Crystal	Symmetry	Functional	Result
monoclinic RuSbAs	P2/m, No. 10	ML-r2SCAN meta-GGA	plasma frequency 2.18 eV
orthorhombic Al6Ni5	Immm, No. 71	ML-r2SCAN, from the Fermi surface	average plasma frequency 5.05 eV
orthorhombic Ir2CaSi2	Pnma, No. 62	ML-r2SCAN meta-GGA	plasma frequency 3.18 eV
monoclinic IrRuS4	P21/c, No. 14	ML-r2SCAN meta-GGA	plasma frequency 2.42 eV
triclinic CuNi8Hf3	P-1, No. 2	ML-r2SCAN meta-GGA	plasma frequency 2.76 eV
orthorhombic AlSr6Si2	Immm, No. 71	ML-r2SCAN meta-GGA	plasma frequency 1.57 eV
tetragonal Al8Au4CeGe	I4/mmm, No. 139	ML-r2SCAN meta-GGA	plasma frequency 3.76 eV
monoclinic Pt4Ag3InSc16	C2/m, No. 12	ML-r2SCAN meta-GGA	plasma frequency 1.44 eV
orthorhombic BeRh5Mg2	Pbam, No. 55	ML-r2SCAN meta-GGA	plasma frequency 4.07 eV
monoclinic Mg2Ta3Cu2SiRu6	P21/m, No. 11	ML-r2SCAN meta-GGA	plasma frequency 2.83 eV
Ni3Au2Al2	R-3m	ML-r2SCAN meta-GGA	plasma frequency 5.62 eV
rhombohedral IrCo3Al6Sr6Ba2	R3m, No. 160	ML-r2SCAN meta-GGA	plasma frequency 1.75 eV
trigonal Nb5Fe6Si6Ni9P9	P-3, No. 147	ML-r2SCAN+rVV10	plasma frequency 1.55 eV
trigonal Sn2Fe2Ga8V2Sm	P3m1, No. 156	ML-r2SCAN meta-GGA	plasma frequency 1.98 eV
tetragonal Co4ScZr6Hf	P42/mmc, No. 131	ML-r2SCAN meta-GGA	plasma frequency 2.27 eV
Y10SnSb3C3	P-421m	ML-r2SCAN meta-GGA	plasma frequency 1.68 eV
Mg3HfSc3	P63/m	ML-r2SCAN meta-GGA	plasma frequency 2.07 eV
tetragonal ZnCaSn2Ba4	I4/mmm, No. 139	ML-r2SCAN+rVV10	plasma frequency 1.24 eV
monoclinic AuAg2SbTe4	P2/m, No. 10	ML-r2SCAN+rVV10	plasma frequency 3.90 eV
tetragonal Pt6PdSb	P4/mmm, No. 123	ML-r2SCAN meta-GGA	plasma frequency 3.98 eV
tetragonal ScCu2Sb2O4Te2	I4/mmm, No. 139	ML-r2SCAN+rVV10	plasma frequency 2.97 eV
orthorhombic Au4Cd12BaK3	Cmcm, No. 63	ML-r2SCAN meta-GGA	plasma frequency 3.30 eV
Zr3NbN	Pm-3m	ML-r2SCAN meta-GGA	plasma frequency 4.70 eV
cubic Pt9Sn3NiTa2	Pm-3m, No. 221	ML-r2SCAN, from the Fermi surface	average plasma frequency 2.63 eV
monoclinic Rh3NiSe8	C2/m, No. 12	ML-r2SCAN+rVV10	plasma frequency 3.70 eV
tetragonal LaPd5Ru4	P4/mmm, No. 123	ML-r2SCAN meta-GGA	plasma frequency 4.72 eV
cubic AgHg2H3Pd9	Pm-3m, No. 221	ML-r2SCAN meta-GGA	plasma frequency 4.36 eV
trigonal Nb3NS2	P-3m1, No. 164	ML-r2SCAN meta-GGA	plasma frequency 4.62 eV
trigonal Co5Fe5Zn4V6	P-3, No. 147	ML-r2SCAN meta-GGA	plasma frequency 2.10 eV
tetragonal GaZn5Ti4	P4/mmm, No. 123	ML-r2SCAN meta-GGA	plasma frequency 3.82 eV
orthorhombic Ga2CuHg2Sc	Cmmm, No. 65	ML-r2SCAN meta-GGA	plasma frequency 5.47 eV
trigonal ZrTi2N3	P-3m1, No. 164	ML-r2SCAN, from the Fermi surface	average plasma frequency 7.15 eV